W3Ru (Pm-3n) by ML-DFT (r2SCAN) → dielectric loss factor ε″ at 633 nm wavelength 36.2
Ac6Nb6Ge2Te27 (Pm) by ML-r²SCAN+rVV10 → reflectance trough wavelength 526 nm
Sr2In4FeGeBi6 (Ibam, orthorhombic) by ML-r²SCAN+rVV10 → DOS at EF with SOC 0.396 per eV per atom
LaSbO4 (lanthanum orthoantimonate) (I41md, tetragonal) by ML-DFT (r2SCAN) → vibrational free energy at 200 K 49.5 meV atom⁻¹
cobalt palladium hydride (CoPd7H12) (C2/m, monoclinic) by ML-DFT (r2SCAN) → density ρ 7.96 g/cc
Al2Pd4GaZn (R-3m) by ML-DFT (r2SCAN) → reflectance at the dip 21.4 %
amorphous Fe69B23Si8 by ML-DFT (r2SCAN) (remark: a learned potential made the glass) → mean coordination 12.0
potassium silver titanium telluride (K2Ag2TiTe4) (P42/mcm, tetragonal) by ML-hybrid DFT (HSE06) → estimated SOC-corrected band gap 1.40 eV
C8H8BrNO (P-1) by ML-DFT (r2SCAN) → stabilisation energy of the electron polaron 124 meV
nickel palladium germanide (Ni6Pd5Ge6) (Cmm2, orthorhombic) by ML-DFT (r2SCAN) → σ_abs/V for a small spherical nanoparticle in water at λ = 700–1350 nm 5.27 μm²/μm³
CaSn(H2PO2)6 (R-3, rhombohedral) by ML-r²SCAN+rVV10 shifted to the HSE06 gap → n⊥c (λ = 589 nm) 1.63
Al0.75Ga0.25Sb/In0.5625Al0.4375As0.75Sb0.25 heterojunction (substrate: InP(001)) by ML-HSE06 + spin-orbit coupling → estimated band gap Eg of Al0.75Ga0.25Sb 1.01 eV
francium indium chloride (FrInCl3) (Fm-3m, cubic) by ML-HSEsol → atomic volume 32.4 Å³/atom
Mg-Rh-Al compound Mg3Rh4Al (R-3m, rhombohedral) by ML-DFT (r2SCAN) → bulk modulus under hydrostatic loading 149 GPa
Ca3Ga2Al4 (C2/m) by ML-DFT (r2SCAN) → dielectric loss factor ε″ at 633 nm wavelength 28.0
silver copper oxide (Ag3CuO2) (R-3m, rhombohedral) by ML-DFT (r2SCAN) → largest frequency gap in the phonon band structure 145 cm-1